Compound  Theory  Remark  Density ρ [g/cc]
amorphous Si40Al37Hf23 oxide  ML-r²SCAN+rVV10  a learned potential made the glass  4.25
amorphous Sb35As22Zr43  ML-r²SCAN+rVV10  a learned potential made the glass  6.44
amorphous Zr56Si24C20 oxynitride with 50% N  ML-r²SCAN+rVV10  a learned potential made the glass  4.74
amorphous Si52B26Li22 oxide  ML-r²SCAN+rVV10  a learned potential made the glass  2.19
a-Te-Se-Si (21 at.% Se and 20 at.% Si, balance Te)  ML-r²SCAN+rVV10  a learned potential made the glass  4.62
amorphous Mg53Zn47 oxide  ML-r²SCAN+rVV10  a learned potential made the glass  4.15
a-Al₃₇.₃Zn₃.₅Si₃.₁O₃₇N₁₉.₁  ML-r²SCAN+rVV10  a learned potential made the glass  3.23
a-Te-S-Ge (32 at.% S and 10 at.% Ge, balance Te)  ML-r²SCAN+rVV10  a learned potential made the glass  4.68
amorphous Si73Sc27 oxynitride with 50% N  ML-r²SCAN+rVV10  a learned potential made the glass  3.04
a-Ge-Se-As (37 at.% Se and 13 at.% As, balance Ge)  ML-r²SCAN+rVV10  a learned potential made the glass  4.85
amorphous La67Ta33 oxide  ML-r²SCAN+rVV10  a learned potential made the glass  6.98
amorphous aluminum titanium hafnium zirconium oxide (Al₀.₃₉Ti₀.₃₂Hf₀.₂₄Zr₀.₀₅O₁.₈₀₅)  ML-r²SCAN+rVV10  a learned potential made the glass  5.34
a-Se-As-Sb-Zr (18 at.% As, 16 at.% Sb and 15 at.% Zr, balance Se)  ML-r²SCAN+rVV10  a learned potential made the glass  5.05
amorphous Zn52Ga44In4 oxide  ML-r²SCAN+rVV10  a learned potential made the glass  5.40
amorphous Si39Ti38Ge23 oxide  ML-r²SCAN+rVV10  a learned potential made the glass  3.05
amorphous Si39Hf29Zr16Y16 oxide  ML-r²SCAN+rVV10  a learned potential made the glass  5.32
amorphous zirconium hafnium aluminum tantalum oxide (Zr₀.₄₂Hf₀.₂₈Al₀.₂₃Ta₀.₀₇O₁.₉₂)  ML-r²SCAN+rVV10  a learned potential made the glass  6.49
a-Te-As-Ga-Si (20 at.% As, 16 at.% Ga and 12 at.% Si, balance Te)  ML-r²SCAN+rVV10  a learned potential made the glass  4.94
a-Si₂₄.₁Hf₇.₁La₄.₃O₅₆.₂N₈.₄  ML-r²SCAN+rVV10  a learned potential made the glass  4.30
amorphous niobium lead strontium oxide (Nb₀.₅₇Pb₀.₃₅Sr₀.₀₈O₁.₈₅₅)  ML-r²SCAN+rVV10  a learned potential made the glass  5.88
amorphous hafnium zirconium tantalum tin oxide (Hf₀.₃₉Zr₀.₃₅Ta₀.₁₅Sn₀.₁₁O₂.₀₇₅)  ML-r²SCAN+rVV10  a learned potential made the glass  7.57
amorphous silicon zirconium zinc oxide (Si₀.₅₁Zr₀.₂₇Zn₀.₂₂O₁.₇₈)  ML-r²SCAN+rVV10  a learned potential made the glass  3.67
amorphous Zr17Ba66S17  ML-r²SCAN+rVV10  a learned potential made the glass  4.43
amorphous silicon aluminum phosphorus oxide (Si₀.₅₁Al₀.₃₅P₀.₁₄O₁.₈₉₅)  ML-r²SCAN+rVV10  a learned potential made the glass  2.39
a-In₂₇.₄B₁₃.₅O₅₄.₃N₄.₇  ML-r²SCAN+rVV10  a learned potential made the glass  5.77
amorphous In50Ga27S12Lu11 oxide  ML-r²SCAN+rVV10  a learned potential made the glass  6.27
amorphous Sn41S37Te22  ML-r²SCAN+rVV10  a learned potential made the glass  4.97
amorphous tellurium niobium aluminum oxide (Te₀.₆₈Nb₀.₂₂Al₀.₁O₂.₀₆)  ML-r²SCAN+rVV10  a learned potential made the glass  5.12
a-Te-S (35 at.% S, balance Te)  ML-r²SCAN+rVV10  a learned potential made the glass  4.84
Ni-P-Co metallic glass (28 at.% P and 14 at.% Co, balance Ni)  ML-r²SCAN  a learned potential made the glass  7.71
Zr-Nb-Bi metallic glass (31 at.% Nb and 19 at.% Bi, balance Zr)  ML-r²SCAN  a learned potential made the glass  7.95
amorphous S62P6Te32  ML-r²SCAN+rVV10  a learned potential made the glass  3.52